ML-r2SCAN+rVV10 gives Os(0001) deposited on NbC(110) (remark: this method failed a lab check) a wetting angle θ of 68 °.

ML-r2SCAN gives NbPa4Ir [F-43m] a magnetisation μ0M of 0.02 T.

ML-r2SCAN+U predicts that CrSrO4 [P21/c] has a universal elastic anisotropy index of 0.9.

ML-r2SCAN+U gives HNiO2 [I41/a] a lowest energy among non-FM spin configurations, referenced to FM of 6 meV per magnetic atom.

ML-r2SCAN+rVV10 predicts that PuBr [R3̄m, rhombohedral] has a reflectivity for light of wavelength 450 nm of 30 %.

ML-r2SCAN gives Ni4PtCu [F-43m] an asymptotic Curie temperature of 436 K.

ML-r2SCAN+U and HSE06 predicts that Cu₂MgSiO₅ [P2₁, monoclinic] has a Δn of 0.12.

ML-r2SCAN+rVV10 predicts that SnRu₂Se₄ [C2/m, monoclinic] has a magnetisation μ0M of 0.01 T.

ML-r2SCAN gives Ag₂Cu₂TiS₄ [I4̄2m, tetragonal] a largest squared thickness coupling factor of 0.8 %.

ML-HSEsol gives KTiNbO₅ [Pnma, orthorhombic] a predicted Eg^SOC of 4.6 eV.

ML-r2SCAN predicts that Sc₆Si₈Pt₇ [I222, orthorhombic] has a Fermi-surface rms average of vF of 3.3 ×10⁵ m/s.

ML-r2SCAN gives HfV5Mo12C13 [I4/mmm] a shear-wave speed cs of 4.5 km/s.